# Output of a DFT surrogate for known or invented materials (not simulated directly)

[ML-HSE06] PbIn2O5 [Cmcm]: predicted band-gap energy = 1.8 eV
[ML-HSE06] Rb3Al3Bi2 [R-3m]: predicted band-gap energy = 0.7 eV
[ML-HSE06] La3PGe5 [R3]: predicted band-gap energy = 0.0 eV
[ML-HSE06] Cs2Ag2ZrTe4 [C222]: predicted band-gap energy = 2.0 eV